{"formula": "Be5Co4Mg3Si3", "sg": "Pmn21", "xc": "ML-r2SCAN", "electron-phonon resistivity at 300 K [μΩ cm]": 37.6}
{"formula": "amorphous (Bi2O3)0.63(Ga2O3)0.23(Al2O3)0.14", "xc": "ML-r2SCAN+rVV10", "remark": "a learned potential made the glass", "density ρ [g/cm^3]": 7.32}
{"formula": "amorphous (Nb2O5)0.528(La2O3)0.176(Bi2O3)0.148(SiO2)0.148", "xc": "ML-r2SCAN", "remark": "a learned potential made the glass", "ε(0)": 22.6}
{"formula": "LaSb2Sc(11-20)", "sg": "R-3m", "xc": "an ML model of the study of adsorption in HSE06+D4 (starting from r2SCAN's structures)", "E_ads(Cl) from HSE06+D4 [eV]": -1.83}
{"formula": "GeO12Os2Sn3", "sg": "P3", "xc": "ML-r2SCAN", "estimated energy gap [eV]": 0.04}
{"formula": "crystalline Ru3Ti/a-HfSiO4, with 4.5 interfacial O atoms per nm²", "xc": "ML-r2SCAN", "remark": "a learned potential made the glass", "work of separation with slabs frozen at the interface geometry [J/m2]": 1.87}
{"formula": "Ca2Au15In2", "sg": "R-3m", "case": "(10-17) surface", "xc": "an ML model of the study of adsorption in HSE06 (starting from r2SCAN's structures)", "E_ads(H) from HSE06 [eV]": -0.16}
{"formula": "GaN covered by a-B0.6Y0.4O1.5", "xc": "ML-r2SCAN with hybrid band edges", "remark": "a learned potential made the glass; this method failed a lab check", "electron injection barrier [eV]": 3.03}
{"formula": "F6KLiS", "sg": "Amm2", "xc": "ML-r2SCAN", "estimated energy gap [eV]": 5.06}
{"formula": "Mg3Pt2Sc3(11-20)", "sg": "P-62m", "xc": "ML-r2SCAN", "surface energy σ [J/m2]": 1.16}
{"formula": "Ta2Te3", "sg": "R-3c", "case": "(0001) surface", "xc": "ML-r2SCAN", "surface energy σ [J/m2]": 0.10}
{"formula": "lanthanum zirconate", "sg": "C2/m", "case": "Al at the Zr position", "xc": "ML-r2SCAN with HSE06 band edges", "remark": "further charges may be stable", "(−1/0) defect level above the top of the valence band [eV]": 1.21}